{"compound": "Ba2Zn2Si4O11(OH)4·2H2O", "space_group": "C2", "method": "ML-HSE06 hybrid DFT", "electronic contribution to the dielectric constant": 2.53}
{"compound": "VNbAlO₆", "space_group": "Imm2, orthorhombic", "method": "ML-HSE06, on the structure from r2SCAN+U", "electronic contribution to the dielectric constant": 5.07}
{"compound": "RbCdAs", "space_group": "P213", "method": "ML-HSE06 hybrid DFT", "electronic contribution to the dielectric constant": 8.3}
{"compound": "InAsC₂", "space_group": "I4̄2d, tetragonal", "method": "ML-HSE06 hybrid DFT", "electronic contribution to the dielectric constant": 7.74}
{"compound": "Zn₂CdMgS₄", "space_group": "I4̄2m, tetragonal", "method": "ML-r2SCAN meta-GGA", "electronic dielectric permittivity εel (r2SCAN meta-GGA)": 4.99}
{"compound": "NiZnCa₈O₁₀", "space_group": "I4, tetragonal", "method": "ML-r2SCAN meta-GGA", "electronic contribution to the dielectric constant": 3.89}
{"compound": "Sb₂CoS₄", "space_group": "C2/m, monoclinic", "method": "ML-HSE06 hybrid DFT", "electronic contribution to the dielectric constant": 9.3}
{"compound": "AuAgCs₂H₆", "space_group": "I4/mmm, tetragonal", "method": "ML-r2SCAN meta-GGA", "electronic contribution to the dielectric constant": 3.84}
{"compound": "InCd₂AgS₄", "space_group": "I4̄2m, tetragonal", "method": "ML-r2SCAN meta-GGA", "electronic dielectric permittivity εel (r2SCAN meta-GGA)": 5.99}
{"compound": "Ta₃Zn₂Sb₄Rh₃O₂₀", "space_group": "P1̄, triclinic", "method": "ML-HSE06 hybrid DFT", "electronic contribution to the dielectric constant": 5.26}
{"compound": "La2Sn4O11", "space_group": "C2221", "method": "ML-r2SCAN meta-GGA", "electronic contribution to the dielectric constant": 4.01}
{"compound": "RhIn6Sc2O8", "space_group": "C2/m", "method": "ML-r2SCAN meta-GGA", "electronic dielectric permittivity εel (r2SCAN meta-GGA)": 7.66}
{"compound": "AlOCl", "space_group": "P4/nmm, tetragonal", "method": "ML-HSE06 hybrid DFT", "electronic contribution to the dielectric constant": 2.85}
{"compound": "AlScCa₂Se₅", "space_group": "Cmc2₁, orthorhombic", "method": "ML-r2SCAN meta-GGA", "electronic dielectric permittivity εel (r2SCAN meta-GGA)": 6.28}
{"compound": "La2YInO6", "space_group": "P21/c", "method": "ML-r2SCAN meta-GGA", "electronic contribution to the dielectric constant": 4.36}
{"compound": "PtO₅S", "space_group": "C2/c, monoclinic", "method": "ML-r2SCAN and HSE06", "electronic contribution to the dielectric constant": 5.46}
{"compound": "W₃RaO₁₀", "space_group": "P2₁/c, monoclinic", "method": "ML-r2SCAN+U", "electronic contribution to the dielectric constant": 4.37}
{"compound": "Ag₂SrSiSeS₃", "space_group": "P1, triclinic", "method": "ML-r2SCAN meta-GGA", "electronic contribution to the dielectric constant": 6.02}
{"compound": "AlGaSr₂S₅", "space_group": "Cmc2₁, orthorhombic", "method": "ML-r2SCAN meta-GGA", "electronic contribution to the dielectric constant": 5.11}
{"compound": "CaNaRbI₃Br", "space_group": "Cmc2₁, orthorhombic", "method": "ML-r2SCAN meta-GGA", "electronic dielectric permittivity εel (r2SCAN meta-GGA)": 3.03}
{"compound": "Bi2ZnS4", "space_group": "P4/ncc", "method": "ML-r2SCANh", "electronic contribution to the dielectric constant": 9.1}
{"compound": "AgYP₂N₆", "space_group": "P3̄1c, trigonal", "method": "ML-HSE06 hybrid DFT", "electronic contribution to the dielectric constant": 4.72}
{"compound": "C₉H₁₀ClNO", "space_group": "P1̄, triclinic", "method": "ML-r2SCAN meta-GGA", "electronic dielectric permittivity εel (r2SCAN meta-GGA)": 2.91}
{"compound": "CrVP₂O₈F₂", "space_group": "P1̄, triclinic", "method": "ML-r2SCAN+U and HSE06", "electronic contribution to the dielectric constant": 4.39}